ML estimates for known or invented materials

When BiS2 (space group C2/m) is calculated with ML-r2SCAN+rVV10 shifted to the HSE06 gap, the refractive index at long wavelengths is 3.24.
We ran ML-r2SCAN on Ta4CoMn (space group P4/mmm) and found that its log moment slope with log volume is 2.02.